Surrogate-model predictions

{"compound": "P42/mnm nickel fluoride (100)/P4/mmm potassium tetrachloropalladate(II) (100)", "method": "ML-estimated r²SCAN+rVV10", "work of separation [J/m²]": 0.2}
{"compound": "Pmmn Cu3Ge(001) on Pnma HfSi(210)", "method": "ML-estimated r²SCAN+rVV10", "work of separation [J/m²]": 2.31}
{"compound": "P63/mmc AlTi4N3 (0001)/R-3c rhodium trifluoride (01-12)", "method": "ML-estimated r²SCAN+rVV10", "remark": "this method failed a lab check: work of separation", "work of separation [J/m²]": 5.05}
{"compound": "P4/nmm Ta2Se(001) on Fm-3m HfN(100)", "method": "ML-estimated r²SCAN+rVV10", "work of separation [J/m²]": 1.18}
{"compound": "Fm-3m strontium fluoride (110)/Fm-3m potassium bromide (110)", "method": "ML-estimated r²SCAN+rVV10", "work of separation [J/m²]": 0.36}
{"compound": "Cmcm ZrSi2(010) on Fm-3m ScB12(111)", "method": "ML-estimated r²SCAN+rVV10", "work of separation [J/m²]": 4.52}
{"compound": "Pnma germanium selenide (100)/P21/c SrBiO3 (011)", "method": "ML-estimated r²SCAN+rVV10", "work of separation [J/m²]": 0.55}
{"compound": "Cmcm LaRh (111)/Fm-3m thorium monoselenide (100)", "method": "ML-estimated r²SCAN+rVV10", "work of separation [J/m²]": 1.56}